Task: estimate the ML-r2SCAN+rVV10 result for CuZn(110) on WSi-ended W5Si3(110) (W5Si3 structure) (remark: this method failed a lab check).
Answer: work of separation 3.58 J/m²

Task: estimate the ML-r2SCAN+rVV10 result for Mg(0001) on Mo-ended Mo3Si(110) (A15 structure) (remark: this method failed a lab check).
Answer: work of separation 2.70 J/m²